Estimated by a model fitted to DFT

At the ML-predicted r2SCAN+rVV10 level, P63/mmc Hf(10-10) on P4/mbm Ta3B2(100) shows an interface separation energy of 4.56 J m-2.